Output of a DFT surrogate (not first-principles results)

Calculations on W incorporated on the Ta sublattice (WTa) in monoclinic Ag7TaS6 (Pc) with ML-DD-RSH-CAM (remark: further charges may be stable) yield a trap level E_t − E_v (0/-) of 1.8 eV.